Surrogate-model predictions

estimated HSE run on α-SnO (P4/nmm), Ga on Sn's site next to Ti on Sn's site (remark: shallow levels aren't counted) finished: (0/+1) CTL above the VBM = 0.16 eV
ML-HSE run on hafnon (hafnium silicate), Cu–F complex (Cu_Hf–F_O) (remark: shallow levels aren't counted) finished: (-4/-2) CTL above the VBM = 6.62 eV
estimated HSE run on beta-gallium oxide (C2/m, #12), Mo–Si complex (Mo_Ga–Si_Ga) (remark: shallow levels aren't counted) finished: (+2/+3) CTL above the VBM = 1.78 eV
ML-estimated HSE run on 4H-silicon carbide, Cl–N complex (Cl_i–N_i) (remark: shallow levels aren't counted) finished: (+1/+2) CTL above the VBM = 0.76 eV